Compound	Symmetry	Theory	Energy separation to the next conduction band [eV]
SrInIO6	P-31c	ML-r²SCAN	0.6
ScCuSe2	R3m, rhombohedral	ML-r²SCAN	1.7
Bi3Ag9As4P2S18	P1, triclinic	ML-r²SCAN	0.1
YbHAt	P4/nmm, tetragonal	ML-r2SCAN+rVV10	0.3
SrY2Se4	Pnma	ML-r2SCAN+rVV10	0.2
C13H24BrPO	P-1, triclinic	ML-r2SCAN+rVV10	0.1
Ga4BaSe7	Pc, monoclinic	ML-r2SCAN+rVV10	0.2
GeTe2	P21/c, monoclinic	ML-r²SCAN	0.0
Nb2Ba4O9	P1, triclinic	ML-r²SCAN	0.1
SbZrBr5	C2/c, monoclinic	ML-r2SCAN+rVV10	0.1
C18H15S5O	P-1, triclinic	ML-r2SCAN+rVV10	0.6
Bi2PrS4Br	P4/mmm, tetragonal	ML-r²SCAN	0.6